Al2MgSe4 [R-3m, #166], Ba substituting for Mg
functional: ML-DD-RSH-CAM
remark: further charges may be stable
acceptor ionization energy (0/−1): 2.58 eV

IrPd8Se15 [P1, #1], (1 -1 0) face
functional: ML-RPBE
ΔE_ads(H2O) at the RPBE level: -0.25 eV